compound  space group  case  method  remark  result
melt-quenched amorphous As$_{13}$Sb$_{14}$Te$_{58}$S$_{15}$ (at.%)  -  -  ML-r2SCAN+D3  a learned potential made the glass  per-atom formation energy 0.0 eV per atom
orthorhombic dicobalt silicide (001)/tetragonal tin monoxide (001)  -  -  ML-r2SCAN+rVV10  this method failed a lab check  W$_{sep}$ 1.5 J m⁻²
orthorhombic potassium peroxide (110)/cubic boron phosphide (110)  -  -  ML-r2SCAN+rVV10  this method failed a lab check  W$_{sep}$ 0.8 J m⁻²
Ag$_{12}$InAs$_3$  P4/mmm, tetragonal  -  ML-r²SCAN  -  unscreened plasma frequency 5.4 eV
titanium aluminide (101) bonded to silica (001) (α-cristobalite structure)  -  -  ML-r2SCAN+rVV10 with HSE06 band edges  -  n-type Schottky barrier height 2.8 eV
melt-quenched amorphous BaO–TiO$_2$–Al$_2$O$_3$–ZrO$_2$ (74.7 mol% BaO, 14.7 mol% TiO$_2$, 5.3 mol% Al$_2$O$_3$, 5.3 mol% ZrO$_2$)  -  -  ML-r2SCAN+rVV10  a learned potential made the glass  energy of formation ΔE$_f$ -3.2 eV per atom
KIn$_4$CoPt$_4$Rh$_3$  Cmcm, orthorhombic  neutral point defect V$_{\mathrm{Rh}}$, rhodium chemical potential at its upper limit  ML-r²SCAN  -  defect formation energy 0.8 eV
Ac3Cu3Sb4  R-3m  -  ML-r²SCAN  -  heat of formation -0.9 eV per atom